## Sr₂MgCu₃Ge₄ in P4̄m2
ML-r2SCAN meta-GGA results
Poisson ratio: 0.27

## Y3Ru2Ta9 in Immm
ML-r2SCAN meta-GGA results
Poisson ratio: 0.33

## YbIr₂Be₂C in I4/mmm
ML-r2SCAN meta-GGA results
Poisson ratio: 0.33

## Ba₇Sr₂YGa₄ in R3̄m
ML-r2SCAN meta-GGA results
Poisson ratio: 0.26

## Au₈Al in I4/mmm
ML-r2SCAN meta-GGA results
Poisson ratio: 0.44

## Y₂RhAuSi₄ in Amm2
ML-r2SCAN meta-GGA results
Poisson ratio: 0.33

## FeAl₂F₈ in C2/m
ML-r2SCAN+U results
Poisson ratio: 0.32

## TlMgO₂ in Cmcm
ML-r2SCAN+U results
Poisson ratio: 0.34

## YLa2Mg2 in P21/m
ML-r2SCAN meta-GGA results
Poisson ratio: 0.28

## BiScIn₂O₆ in R3
ML-r2SCAN+U results
Poisson ratio: 0.33

## SmBi₂O₄Cl in P4/mmm
ML-r2SCAN meta-GGA results
Poisson ratio: 0.28

## Zr₃Ni₂Au₃ in P6̄2m
ML-r2SCAN meta-GGA results
Poisson ratio: 0.33

## BaPd₂Ga₅ in Immm
ML-r2SCAN meta-GGA results
Poisson ratio: 0.27

## Mg42MnFe3Cu7Ge14 in P1
ML-r2SCAN meta-GGA results
Poisson ratio: 0.23

## La₂PdCu₄Sb₃ in P4̄m2
ML-r2SCAN meta-GGA results
Poisson ratio: 0.35

## Ti6VGa in P-6m2
ML-r2SCAN meta-GGA results
Poisson ratio: 0.35